Approximate values: calculated results with some random noise added.

For reference, the approximate HSE06 + SOC valence band offset E_v(GaAs0.5P0.5) − E_v(GaP) for the GaAs1−xPx (x = 0.5)/GaP heterojunction, strained to GaP (110) is about 0.38 eV.
Within the approximate r²SCAN approximation, the change in the band offsets of In0.25Ga0.75As relative to GaAs for P in place of As at the interface of In0.25Ga0.75As on GaAs(001) (1.56×10¹⁴ per cm²) takes the value 0.0 eV.
Q: What is the approximate r²SCAN+rVV10 with HSE06 band edges conduction band offset E_c(HfS3) − E_c(GeH) for HfS3 on GeH (remark: unreliable, as it has next to no gap)? A: -1.59 eV.
Our approximate r²SCAN (Ansatz, on VASP's structure) estimate of the dopant segregation energy referenced to the bulk for wide sample 3 of the contact of amorphous Ti0.50Si0.50 on silicon with Si replaced by Al at plane 5, site 3 (4 Si neighbours) is about -0.6 eV.
With approximate HSE, the complex binding energy (energy cost of separating the pair) for neutral pair from neutral constituents for the magnesium-vacancy pair (Mg_{Al}–V_{Al}) in w-aluminium nitride (remark: Mg_Al–v_Al can rearrange into a lower defect; v_Al can rearrange into a lower defect) is 0.75 eV.
In approximate HSE, the metastable double acceptor level (−/2−) below E_c associated with the boron-copper pair (B_{Si}–Cu_{i}) in low quartz (silicon dioxide) (remark: the host may rearrange around B_Si–Cu_i(-2)) is about 1.96 eV.
For Amm2 BaTiO3(100) on P42/nmc ZrO2(001), the approximate r²SCAN+rVV10 with HSE06 band edges valence band offset E_v(BaTiO3) − E_v(ZrO2) is 0.66 eV.
For reference, the approximate HSE complex binding energy (energy cost of separating the pair) for Fermi energy at mid-gap for the nitrogen-nitrogen pair (N_{C}–N_{C}) in diamond (carbon) is about 2.82 eV.
